Estimates, from a fitted model

ML-estimated total thermal conductivity [W/(m K)]
ZnIn4Sb4Se: 3.4
Cu$_{0.67}$Ni$_{0.33}$: 180
LiGa$_{2}$AgTe$_{4}$: 1.5
Sr$_{5}$Ga$_{4}$SO$_{14}$: 2.1
Ba2AlRuO6: 3.3
Hg0.2Eu0.8CdGeS4: 1.1
AgLa5O8: 1.9
ScNi$_{4}$Ru$_{1.9}$Fe$_{0.1}$: 22
Sr$_{4}$Zn$_{3}$W$_{2}$O$_{13}$: 2.5
Ba2In4Ge2Rh2S15: 0.8
MgGeP$_{2}$: 21
Mn0.28Cd0.72Te (F-43m): 2.0
PrTiPO$_{6}$: 2.7
Al9Fe2Si3.6Ge0.4HO24: 4.5
Ni$_{0.98}$Rh$_{0.02}$O: 22
Cd$_{0.78}$Be$_{0.22}$Te: 1.9